Surrogate-model predictions for real and hypothetical materials

We ran ML-PBEsol on Cu<sub>8</sub>NaSb<sub>4</sub> in No. 87 and found that its phonon-limited resistivity at 300 K is 25.2 μΩ cm.
When Ni<sub>9</sub>La<sub>2</sub>Ba in No. 166 is calculated with ML-r2SCAN, the shear modulus is 34.7 GPa.